# A fitted model's guesses for materials that may not exist (not first-principles results)

Within ML-r2SCAN+rVV10, P6/mmm AlB2(0001) on C2/m Hf2Te(001) (remark: this method failed a lab check) is found to have a work of separation of 1.79 J/m².
Within ML-r2SCAN with HSE06 band edges, TiPt3 on top of Ge(110) (remark: this method failed a lab check) is found to have an electron barrier of 0.57 eV.
Within ML-r2SCAN with HSE06's shift, amorphous germanium-antimony-tellurium (63 at.% Ge, 16 at.% Sb and 21 at.% Te) (remark: a learned potential made the glass; this method failed a lab check) is found to have a predicted Tauc gap of 0.29 eV.
Ra7V4O17 (C2/m, #12) was studied in ML-HSE06, where its predicted band gap equals 4.76 eV.
Within ML-r2SCAN+rVV10 with HSE06 band edges, P-3m1 CaMg2Bi2(0001) on Cmc21 Si2N2O(110) is found to have a valence offset (film less substrate) of 3.56 eV.
Within ML-r²SCAN, the (110) surface plane of Sn3Mg2Fe (Cmmm, #65) is found to have a work function of 4.01 eV.
Within ML-r2SCAN+U, Mn4B6O13 (I-43m, #217) is found to have a formation energy of -2.51 eV per atom.
Immm CsS(010) on P63mc AlN(10-10) was studied in ML-r2SCAN+rVV10 (remark: this method failed a lab check), where its work of separation equals 0.82 J/m².